Crystal  Space group  Case  Functional  IP [eV]
rhombohedral ordered Ca0.5Ba0.5SnO3 (12-32) surface  R-3  -  ML-r2SCAN  5.3
triclinic ordered Zn0.5Cd0.5Se0.125S0.875 (100) surface  P-1  -  ML-r2SCAN+rVV10  6.3
monoclinic ordered Li2Ca4Sn0.875Ge0.125S3 (010) surface  Cm  -  ML-r2SCAN  3.1
rhombohedral rubidium hexafluorophosphate (11-20) surface  R-3  -  ML-r2SCAN  9.6
triclinic As2GeSe5 (1-11) surface  P1  -  ML-r2SCAN+rVV10  5.6
monoclinic ClHg2O (010) surface  P2/c  -  ML-r2SCAN+rVV10  6.5
tetragonal K2SnTe4Zn (110) surface  I-42m  -  ML-r2SCAN  3.4
cubic F6MnPb (111) surface  Fm-3m  -  ML-r2SCAN  7.7
monoclinic CsHf5Sc9Se24 (001) surface  P2/m  -  ML-r2SCAN+rVV10  4.1
Mn2Nb2O7  C2/m  (110) surface  ML-r2SCAN+rVV10  6.0
K2Ti2O5  Pbam  (201) surface  ML-r2SCAN  4.9
In2SiSe3  P-1  (010) surface  ML-r2SCAN+rVV10  4.8